Machine-learning estimates, not calculations

Q: What does estimated r2SCAN+rVV10 give for PdP2O6(010) (Pmna) grown on LaSF(001) (P4/nmm)?
A: The work of interfacial separation is 0.6 J/m².

Task: estimate the estimated r2SCAN+rVV10 result for TiB2(10-11) (P6/mmm) grown on Au2O3(100) (Fdd2) (remark: this method failed a lab check: work of separation).
Answer: work of interfacial separation 4.3 J/m²

Q: What does estimated r2SCAN+rVV10 give for ScPt3(100) (Pm-3m) grown on BaWO4(001) (I41/a) (remark: this method failed a lab check: work of separation)?
A: The work of interfacial separation is 1.4 J/m².

Task: estimate the estimated r2SCAN+rVV10 result for Ta(110) (Im-3m) grown on BaSiO3(001) (P212121) (remark: this method failed a lab check: work of separation).
Answer: work of interfacial separation 1.2 J/m²

Q: What does estimated r2SCAN+rVV10 give for Zr5Te6(10-10) (P-3m1) grown on Nb(110) (Im-3m)?
A: The work of interfacial separation is 2.6 J/m².

Q: What does estimated r2SCAN+rVV10 give for I41/amd Mg2NF(001) on Pm-3m CsPbCl3(100)?
A: The work of interfacial separation is 0.7 J/m².

Q: What does estimated r2SCAN+rVV10 give for Ta2Ni(110) (I4/mcm) grown on RbNdSe2(10-14) (R-3m) (remark: this method failed a lab check: work of separation)?
A: The work of interfacial separation is 1.8 J/m².

Task: estimate the estimated r2SCAN+rVV10 result for Pm-3m RuAl(110) on P21/c Bi2O3(010) (remark: this method failed a lab check: work of separation).
Answer: work of interfacial separation 1 J/m²

Task: estimate the estimated r2SCAN+rVV10 result for ZnSe(110) (F-43m) grown on K2PtCl6(110) (Fm-3m).
Answer: work of interfacial separation 0.2 J/m²

Task: estimate the estimated r2SCAN+rVV10 result for I4/mcm Ta5Ge3(101) on P63/mmc AgCoO2(0001) (remark: this method failed a lab check: work of separation).
Answer: work of interfacial separation 2.7 J/m²

Q: What does estimated r2SCAN+rVV10 give for LaInO3(001) (Pnma) grown on Ba2BiSbO6(10-14) (R-3)?
A: The work of interfacial separation is 1.8 J/m².

Task: estimate the estimated r2SCAN+rVV10 result for a Na(110)/MgO(001) stack (remark: this method failed a lab check: a work of adhesion's change between two substrates).
Answer: work of separation (WoS) 0.2 J/m²

Task: estimate the estimated r2SCAN+rVV10 result for Pnma PtGe(001) on Fm-3m Cu(110).
Answer: work of interfacial separation 2.7 J/m²

Task: estimate the estimated r2SCAN+rVV10 result for Ta2Se(001) (P4/nmm) grown on Ir4Si5(001) (P21/m).
Answer: work of interfacial separation 0.8 J/m²

Q: What does estimated r2SCAN+rVV10 give for R-3m Bi(01-15) on P63mc MgTe(10-10) (remark: this method failed a lab check: work of separation)?
A: The work of interfacial separation is 0.4 J/m².

Q: What does estimated r2SCAN+rVV10 give for an AgMg(110)/TiO2-terminated SrTiO3(001) stack (remark: this method failed a lab check: a work of adhesion's change between two substrates)?
A: The work of separation (WoS) is 1.3 J/m².

Q: What does estimated r2SCAN+rVV10 give for Cs2S3(010) (Cmc21) grown on AgCuS(010) (Cmcm)?
A: The work of interfacial separation is 0.3 J/m².

Task: estimate the estimated r2SCAN+rVV10 result for Ta2B(001) (I4/mcm) grown on YSe(100) (Fm-3m).
Answer: work of interfacial separation 2.1 J/m²

Q: What does estimated r2SCAN+rVV10 give for CaSe(100) (Fm-3m) grown on VFeSb(100) (F-43m)?
A: The work of interfacial separation is 1.4 J/m².

Q: What does estimated r2SCAN+rVV10 give for Y2C(0001) (R-3m) grown on PtP2(100) (Pa-3) (remark: this method failed a lab check: work of separation)?
A: The work of interfacial separation is 3.3 J/m².

Task: estimate the estimated r2SCAN+rVV10 result for MgAg(100) (Pm-3m) grown on Mo5Si3(100) (I4/mcm).
Answer: work of interfacial separation 2.6 J/m²

Q: What does estimated r2SCAN+rVV10 give for MnGa(001) (P4/mmm) grown on Tc(10-10) (P63/mmc)?
A: The work of interfacial separation is 4.6 J/m².

Q: What does estimated r2SCAN+rVV10 give for NiS(02-21) (R3m) grown on SrMg(110) (Pm-3m)?
A: The work of interfacial separation is 2.5 J/m².

Task: estimate the estimated r2SCAN+rVV10 result for YPd3(100) (Pm-3m) grown on HfC(100) (Fm-3m).
Answer: work of interfacial separation 2.8 J/m²

Task: estimate the estimated r2SCAN+rVV10 result for Ir(001) on MgB2(10−11) (aluminium diboride structure) (remark: this method has passed no lab check, and failed one on pairs that react).
Answer: work of separation (WoS) 4.6 J/m²

Task: estimate the estimated r2SCAN+rVV10 result for Ru2Si(010) (Pnma) grown on Sr3SnO(110) (Pm-3m).
Answer: work of interfacial separation 1.4 J/m²

Q: What does estimated r2SCAN+rVV10 give for LaRh(010) (Cmcm) grown on IrO2(110) (P42/mnm)?
A: The work of interfacial separation is 3.3 J/m².

Task: estimate the estimated r2SCAN+rVV10 result for Pnma PdGe(101) on Im-3m Fe(110).
Answer: work of interfacial separation 3.7 J/m²

Task: estimate the estimated r2SCAN+rVV10 result for Mg(10-10) (P63/mmc) grown on YB2(10-11) (P6/mmm).
Answer: work of interfacial separation 1.7 J/m²

Q: What does estimated r2SCAN+rVV10 give for NiSb(10-11) (P63/mmc) grown on LaSe(100) (Fm-3m)?
A: The work of interfacial separation is 1.9 J/m².

Q: What does estimated r2SCAN+rVV10 give for Ag(111) (Fm-3m) grown on WSe2(0001) (P63/mmc) (remark: this method failed a lab check: work of separation)?
A: The work of interfacial separation is 0.7 J/m².

Q: What does estimated r2SCAN+rVV10 give for Na(111) (Im-3m) grown on 4H SiC(0001)B (remark: this method failed a lab check: work of separation)?
A: The work of interfacial separation is 2.3 J/m².